Estimated by a model fitted to DFT

ML-predicted r²SCAN+rVV10 run on P6/mmm ScB2(11-20) on P-3m1 Mg3Sb2(10-11) (remark: this method failed a lab check: work of separation) finished: work of separation = 1.72 J/m²
ML-predicted r²SCAN+rVV10 run on CuPd(110)/Ta3N5(110) stack (remark: this method failed its lab check) finished: work of separation = 1.82 J/m²
ML-predicted r²SCAN+rVV10 run on C2/m TaSb2(10-1) deposited on P-3m1 Hf2N2S(0001) (remark: this method failed a lab check: work of separation) finished: work of separation = 0.5 J/m²
ML-predicted r²SCAN+rVV10 run on P6222 NbSi2(10-10) deposited on P-3m1 Pr2O2S(01-11) (remark: this method failed a lab check: work of separation) finished: work of separation = 1.48 J/m²
ML-predicted r²SCAN+rVV10 run on Pbcn W2C(010) on P63/mmc GaS(0001) (remark: this method failed a lab check: work of separation) finished: work of separation = 1.19 J/m²
ML-predicted r²SCAN+rVV10 run on Fm-3m HfN(100) deposited on R-3m Sr3P2O8(0001) (remark: this method failed a lab check: work of separation) finished: work of separation = 0.95 J/m²
ML-predicted r²SCAN+rVV10 run on Fe(110) on WSi2(101) (molybdenum disilicide structure) (remark: this method has passed no lab check, and failed one on pairs that react) finished: work of separation = 4.29 J/m²
ML-predicted r²SCAN+rVV10 run on Pnma TiB(001) deposited on C2/m Sc2Si2O7(010) (remark: this method failed a lab check: work of separation) finished: work of separation = 2.2 J/m²
ML-predicted r²SCAN+rVV10 run on Pm-3m HfRu(110) deposited on P-3m1 PtSe2(0001) finished: work of separation = 2.12 J/m²
ML-predicted r²SCAN+rVV10 run on Fd-3m Bi2Ir2O7(110) deposited on Pm-3m LaZn(110) finished: work of separation = 3.9 J/m²
ML-predicted r²SCAN+rVV10 run on P4/mmm CoPt(100) on F-43m CdSe(110) (remark: this method failed a lab check: work of separation) finished: work of separation = 1.48 J/m²
ML-predicted r²SCAN+rVV10 run on Pnnm RuSb2(010) deposited on P-3m1 Ba5Nb4O15(0001) finished: work of separation = 0.39 J/m²
ML-predicted r²SCAN+rVV10 run on P-3m1 Ti2O(10-10) deposited on Fm-3m NaBr(100) (remark: this method failed a lab check: work of separation) finished: work of separation = 0.7 J/m²
ML-predicted r²SCAN+rVV10 run on Im-3m Nb(110) deposited on P-3m1 Ta2C(01-11) finished: work of separation = 4.3 J/m²
ML-predicted r²SCAN+rVV10 run on Pt(001)/TaN-terminated Ta2N(10−11) stack (remark: this method has passed no lab check, and failed one on pairs that react) finished: work of separation = 4.24 J/m²
ML-predicted r²SCAN+rVV10 run on Fd-3m ZrMo2(111) deposited on P63/mmc Ti2AlN(0001) finished: work of separation = 5.14 J/m²
ML-predicted r²SCAN+rVV10 run on Pnma YScO3(100) deposited on P21/c La2SiO5(100) finished: work of separation = 1.87 J/m²
ML-predicted r²SCAN+rVV10 run on P63/mmc MnAs(10-10) deposited on Im-3m Fe(100) finished: work of separation = 2.47 J/m²
ML-predicted r²SCAN+rVV10 run on Fm-3m Rh(100) deposited on Cmce Ga(100) finished: work of separation = 4.43 J/m²
ML-predicted r²SCAN+rVV10 run on Pnma Pt2Ge3(100) deposited on C2/m ZnV2O6(001) (remark: this method failed a lab check: work of separation) finished: work of separation = 0.72 J/m²
ML-predicted r²SCAN+rVV10 run on Pna21 BiInO3(010) deposited on Pnma LaYO3(100) finished: work of separation = 2.27 J/m²
ML-predicted r²SCAN+rVV10 run on P63/mmc Co(0001) deposited on F-43m ScNiSb(110) (remark: this method failed a lab check: work of separation) finished: work of separation = 2.91 J/m²
ML-predicted r²SCAN+rVV10 run on I4/mmm SnF4(001) on Pnma BaH2(100) finished: work of separation = 1.09 J/m²
ML-predicted r²SCAN+rVV10 run on P63/mmc Tc(0001) on R-3 ZnTiO3(10-14) (remark: this method failed a lab check: work of separation) finished: work of separation = 1.85 J/m²